Estimates for ideal, clean interfaces

| Crystal | Theory | Remark | Work of interfacial separation [J/m²] |
|---|---|---|---|
| HfTe2(0001) (P-3m1)/MnTiO3(0001) (R-3) | ML-r²SCAN+rVV10 | this method failed a lab check: work of separation | 0.5 |
| Zr5Si3(10-10) (P63/mcm)/Ca3PN(110) (Pm-3m) | ML-r²SCAN+rVV10 | this method failed a lab check: work of separation | 1.49 |
| Ti2InN(0001) (P63/mmc)/Nb3B4(001) (Immm) | ML-r²SCAN+rVV10 | - | 4.13 |
| Y2C(0001) (R-3m)/Sc3InN(100) (Pm-3m) | ML-r²SCAN+rVV10 | - | 2.04 |